These notes report only estimates from a machine-learned model of what the named methods would give, not calculations or measurements. Some random noise has been added.

For Ta(110)/C-terminated antiperovskite-structured Ti₃AlC(111) with 3.3 atoms of chlorine per square nanometre between film and substrate (remark: this method has passed no lab check, and failed one on pairs that react), the interfacial work of separation at the ML-predicted r2SCAN+rVV10 level of theory is about 2.71 J m-2.
ML-predicted r2SCAN+rVV10 | Ir(111) on B-type pentoxide-structured Nb₂O₅(110) with magnesium impurities at 2.7e14 cm⁻² where the two meet (remark: this method failed a lab check: a work of adhesion's change between two substrates) | relaxed separation work | 2.20 J m-2
For the Ba(110)/rock salt-structured TiC(110) boundary decorated with hydrogen at 1.00 monolayer coverage (remark: this method has passed no lab check, and failed one on pairs that react), we find the ML-predicted r2SCAN+rVV10 separation energy per unit area (after relaxation, impurity kept on the side that minimizes the energy) to be 2.1 J m-2.
Within ML-predicted r2SCAN meta-GGA, the interfacial work of separation for Co(0001) on zircon-structured ZrSiO₄(100) with boron at 2/3 monolayer coverage trapped beneath the film (remark: not checked against measurements) comes to 1.3 J m-2.
Within the ML-predicted r2SCAN meta-GGA approximation, the relaxed separation work (lower of the values for leaving the impurity on the film or on the substrate) for the Nb(110)/ZrO₂(101) (tetragonal zirconia type) boundary decorated with 1 ML of boron (remark: not checked against measurements) takes the value about 1.41 J m-2.
The predicted interfacial work of separation (both surfaces relaxed, impurity retained by the one that binds it more strongly) for Nb(110) on delafossite-structured PtCoO₂(01-12) with an amount of sulfur equivalent to 1/2 ML trapped beneath the film (remark: not checked against measurements), using ML-predicted r2SCAN meta-GGA, is 0.53 J m-2.
For the NiAl(110)/anti-CdI2-structured Ta₂C(01-11) stack with fluorine impurities at 1.4e15 cm⁻² between the layers (remark: this method has passed no lab check, and failed one on pairs that react), ML-predicted r2SCAN+rVV10 gives the relaxed work of adhesion as 1.1 J m-2.
The predicted relaxed adhesion energy (work per area to split the interface, minimized over which surface keeps the impurity) for the Rh(111)-on-O-terminated delafossite-structured PtCoO₂(0001) interface carrying manganese at 0.57 monolayer coverage (remark: not checked against measurements), using ML-predicted r2SCAN meta-GGA, is 3.3 J m-2.
Result for Ta(110) bonded to molybdenum disilicide-structured WSi₂(101) with 1.2e15 oxygen atoms per square centimetre in between (remark: not checked against measurements), ML-predicted r2SCAN meta-GGA level, work of separation (relaxed, with the impurity staying on whichever surface gives the lower energy): 0.4 J m-2.
Modelling Re(0001) deposited over oxygen at a dose of 1.1e15 cm^-2 on ZrO₂(-111) (baddeleyite type) (remark: not checked against measurements) with ML-predicted r2SCAN meta-GGA, one finds that the relaxed work of separation (cost per unit area of detaching the film, with the impurity on the more favourable face) is 0.4 J m-2.
Next is the Ag(001)/Ta-terminated 211 MAX-structured Ta₂AlC(0001) interface with 1.0e15 atoms/cm² of chlorine (remark: this method has passed no lab check, and failed one on pairs that react), where ML-predicted r2SCAN+rVV10 puts the relaxed separation work at 0.4 J m-2.
The entry for the interface between Cu(111) and Zr-terminated aluminium diboride-structured ZrB₂(0001) containing boron at an areal density of 3.3 nm^-2 (remark: not checked against measurements) records the ML-predicted r2SCAN meta-GGA interfacial work of separation as 3.8 J m-2.
The work of separation for Sr(001) on rock salt-structured TiC(001) with 8.0e14 magnesium atoms per square centimetre between them (remark: not checked against measurements), according to ML-predicted r2SCAN meta-GGA, is about 1.0 J m-2.
Note that the ML-predicted r2SCAN meta-GGA film-substrate work of separation (including relaxation, with the impurity remaining on the surface where it is more stable) for an overlayer of Ir(001) on fluorite-structured CaF₂(111) with 6.9e14 nitrogen atoms per square centimetre at the buried interface (remark: not checked against measurements) is about 0.03 J m-2.
